# Estimates from a network trained on simulations for materials that may not exist

Task: estimate the ML-DFT (r2SCAN) result for the (310) surface of Li2Ga3SbO8 in P4332.
Answer: γ_surf 1.41 J/m2

Task: estimate the ML-DFT (r2SCAN) result for TiCoGe2 in P4/mmm.
Answer: unscreened plasma frequency 4.07 eV

Q: What does ML-hybrid DFT (HSE06) give for Cu2MgHfTe4 in #111?
A: The predicted bandgap is 2.09 eV.

Task: estimate the ML-hybrid DFT (HSE06) result for NiInO2Br in #1.
Answer: predicted bandgap 2.76 eV

Task: estimate the ML-HSE06 + spin-orbit coupling result for the interface of AlAs1−xSbx (x = 0.875) with MgSe1−xTex (x = 0.3125), pseudomorphic on InAs(001) (remark: this method failed a lab check).
Answer: conduction band step from the first layer to the second layer -0.21 eV

Task: estimate the ML-DFT (r2SCAN) result for CdZn on amorphous HfO2 (remark: a learned potential made the glass).
Answer: unrelaxed Wad 0.64 J/m2

Q: What does ML-DFT (r2SCAN) give for melt-quenched amorphous 53SiO2-36GeO2-11MgO (mol%) (remark: a learned potential made the glass)?
A: The static relative permittivity εr is 5.19.

Q: What does ML-DFT (r2SCAN) give for CsO in Imm2?
A: The me* is 0.80 m₀.

Q: What does ML-DFT (r2SCAN) give for a (1 3 2)-oriented Hf2Mg5Ga6N10 surface in #67?
A: The γ_surf is 1.34 J/m2.

Task: estimate the ML-r2SCAN+U result for Al2V4O13 in #12.
Answer: ΔHf -2.56 eV atom⁻¹

Task: estimate the ML-r2SCAN+rVV10 result for Ge in dilute solid solution in Se in #166.
Answer: solution energy referenced to the solute's elemental chemical potential -0.36 eV

Q: What does ML-r2SCAN with hybrid band edges give for the a-Ba0.6Ti0.4O1.4/SiGe interface (remark: a learned potential made the glass; this method failed a lab check)?
A: The conduction band step from the semiconductor to the insulator is 1.94 eV.

Q: What does an ML model of a learned potential give for melt-quenched amorphous Ge0.76Y0.24O0.94N0.627?
A: The density is 4.41 g/cm^3.

Q: What does ML-DFT (r2SCAN) give for Al3V on top of a-HfO2 (remark: a learned potential made the glass; this method failed a lab check)?
A: The metal gate effective work function is 3.49 eV.

Q: What does ML-r2SCAN+U give for Mg16Ni8Te7SO48 in #15?
A: The shear modulus μ is 75 GPa.

Task: estimate the ML-DFT (r2SCAN) result for a-Co56Sr21Ta17P6 (remark: a learned potential made the glass; the modulus is about 15% above a fully relaxed glass's).
Answer: elastic modulus (E) 62 GPa